Estimated by a model fitted to DFT

Compound, Space group, System, Method, Remark, Result
4H-SiC, -, Fe at an interstitial site as a nearest neighbour of the N_C substitutional defect, ML-HSE06, shallow levels aren't counted, location of ε(+2/+1) above the valence band edge 1.41 eV
monoclinic HfO2, -, Se-on-O substitution directly beside N substituting for O, surrogate HSE06, shallow levels aren't counted, ε(+3/+1) above the valence band maximum 1.76 eV
β-Ga2O3, C2/m, lithium in place of one gallium atom paired with molybdenum at a gallium site, ML-estimated HSE06, shallow levels aren't counted, transition level above valence band (0/-1) 2.91 eV
hexagonal La2O3, -, interstitial Mn beside Zr substituting for La, estimated HSE06, shallow levels aren't counted, ε(+4/+3) referenced to the valence band edge 2.1 eV
quartz-type GeO2, -, Co_i-O_i complex, ML-predicted HSE06, shallow levels aren't counted, "+2/+1 level, VBM-referenced 1.66 eV"
zinc telluride (ZnTe), No. 216, pair made of Y incorporated on the Zn sublattice and vanadium in an interstitial position, ML-predicted HSE06, shallow levels aren't counted, (0/+1) charge transition level above the VBM 1.75 eV
wurtzite GaN, P63mc, 1NN complex of P at a site normally held by Ga with F at an interstitial site, ML-predicted HSE06, shallow levels aren't counted, location of ε(+1/-1) above the valence band edge 3.17 eV
zinc-blende GaAs, -, first-neighbour pair formed by Ti substituting for Ga and a single Ag atom replacing Ga, ML-HSE06, shallow levels aren't counted, location of ε(-1/-2) above the valence band edge 1.24 eV
w-AlN, -, single Cd atom replacing Al paired with the C interstitial at nearest-neighbour distance, surrogate HSE06, shallow levels aren't counted, thermodynamic charge transition level (-1/-2) from the valence band 4.25 eV
anatase TiO2, -, Y_Ti-K_i pair, surrogate HSE06, shallow levels aren't counted, +1/0 ionization level above the VBM 0.89 eV
silicon, -, Ga substituting for Si adjacent to Pd substituting for Si, ML-HSE06, shallow levels aren't counted, transition level above valence band (+1/0) 0.45 eV
α-quartz SiO2, -, C_Si-Te_O pair, ML-estimated HSE06, shallow levels aren't counted, "0/-2 level, VBM-referenced 7.03 eV"
ZrSiO4, I41/amd, La_Zr-O_i pair, ML-HSE06, shallow levels aren't counted, +1/0 charge-state transition energy above the VBM 0.69 eV
bulk 2H-WS2, -, chlorine replacing a sulfur atom next to interstitial lithium, ML-estimated HSE06, shallow levels aren't counted, transition level above valence band (+1/0) 1.38 eV
tetragonal SrTiO3, -, 1NN complex of one Cu atom in an interstitial position with a single Cu atom replacing Sr, surrogate HSE06, shallow levels aren't counted, ε(+3/+2) referenced to the valence band edge 0.45 eV
monoclinic ZrO2, -, Si in place of one Zr atom beside B substituting for Zr, estimated HSE06, shallow levels aren't counted, +3/+2 ionization level above the VBM 0.24 eV
HfZrO4, Pc, "nearest-neighbor pair of an extra, interstitial hydrogen atom and substitutional germanium on the hafnium sublattice, an ordered alloy", estimated HSE06, shallow levels aren't counted, "+1/-1 level, VBM-referenced 3.71 eV"
bixbyite Y2O3, -, one As atom in place of a host Y atom and Cd occupying one Y site on neighbouring sites, surrogate HSE06, shallow levels aren't counted, transition level above valence band (+1/-1) 2.99 eV
zinc-blende CdTe, -, nearest-neighbor pair of Fe at a Cd site and C replacing a Te atom, ML-estimated HSE06, shallow levels aren't counted, ε(-1/-2) referenced to the valence band edge 0.81 eV
zinc-blende SiGe, F-43m, "interstitial Cr and Fe at an interstitial site on neighbouring sites, an ordered alloy", ML-predicted HSE06, shallow levels aren't counted, transition level above valence band (+2/+1) 0.28 eV
zinc-blende GaP, F-43m, Cr interstitial adjacent to the Cl interstitial, surrogate HSE06, shallow levels aren't counted, energy of the +1/0 transition above the valence band top 1.01 eV
β-Si3N4, -, Na on Si's site next to interstitial O, ML-HSE06, shallow levels aren't counted, transition level above valence band (-2/-3) 2.72 eV
cubic diamond (C), -, first-neighbour pair formed by an extra Li atom between lattice sites and a single O atom replacing C, surrogate HSE06, shallow levels aren't counted, ε(+1/0) − E_V 2.13 eV
zinc-blende InP, -, Sn_In-N_i pair, estimated HSE06, shallow levels aren't counted, thermodynamic +2/+1 level above the valence band 0.14 eV